Surrogate-model predictions

Task: estimate the ML-predicted r²SCAN+rVV10 result for LaCuO3(11-20) (R-3c) covered by TaRu(101) (P4/mmm).
Answer: interface separation energy 5.44 J/m²

Task: estimate the ML-predicted r²SCAN+rVV10 result for Im-3m Ir3Ge7(110) on Pa-3 PtAs2(110) (remark: this method failed a lab check: work of separation).
Answer: interface separation energy 2.22 J/m²

Task: estimate the ML-predicted r²SCAN+rVV10 result for LaZn(110) (Pm-3m) covered by YbIn(110) (Pm-3m).
Answer: interface separation energy 2.02 J/m²

Task: estimate the ML-predicted r²SCAN+rVV10 result for Cmcm ZrSi(001) on R-3m RbHoO2(10-14) (remark: this method failed a lab check: work of separation).
Answer: interface separation energy 1.12 J/m²

Task: estimate the ML-predicted r²SCAN+rVV10 result for Ti3Al(0001) (P63/mmc) covered by AuSn(0001) (P63/mmc).
Answer: interface separation energy 3.14 J/m²

Q: What does ML-predicted r²SCAN+rVV10 give for Im-3m Cr(110) on R-3c AlF3(01-12) (remark: this method failed a lab check: work of separation)?
A: The interface separation energy is 0.74 J/m².

Task: estimate the ML-predicted r²SCAN+rVV10 result for the Ga2O3(11−20) (corundum structure)–Ce(111) interface (remark: this method failed a lab check: a work of adhesion's change between two substrates).
Answer: work of interfacial separation per unit area 2.75 J/m²

Q: What does ML-predicted r²SCAN+rVV10 give for CaS(100) (Fm-3m) covered by Ba3MgNb2O9(01-11) (P-3m1)?
A: The interface separation energy is 1.61 J/m².